Rough figures, taken from calculations and perturbed at random.

With approximate hybrid DFT (HSE06), the 3D migration energy barrier E_m for Au migration by the interstitial mechanism in ZnO (P63mc, wurtzite, charge +1) is 1.2 eV.
Here the 3D migration energy barrier E_m for Co_i migration in zinc-blende gallium monophosphide (q=0, unpaired electrons: 1) (remark: The search reached its limit of time before it had tried every likely hop, so a lower path is likelier than usual) is given by approximate hybrid DFT (HSE06) as 0.33 eV.
The approximate DFT (r2SCAN) result for the energy barrier for migration along [0 0 1] of He migration by the interstitial mechanism in SnO2 (P42/mnm, rutile, charge 0) is about 0.27 eV.
We report the approximate DFT (r2SCAN) 3D migration energy barrier E_m for O_i migration in fcc metallic silver as 1.2 eV.
If you need the 3D migration energy barrier E_m for Pd_i migration in bixbyite scandium sesquioxide (q=0), approximate DFT (r2SCAN) gives about 0.6 eV.
With exchange and correlation described by approximate hybrid DFT (HSE06), the (0 0 1) in-plane migration barrier for Ru migration by the interstitial mechanism in SiC (P63mc, 4H, charge +2) is about 3.47 eV.
If approximate DFT (r2SCAN) is used for P_i migration in polar orthorhombic hafnium(IV) oxide (q=-1), the resulting energy barrier for migration along [1 0 0] is about 0.78 eV.
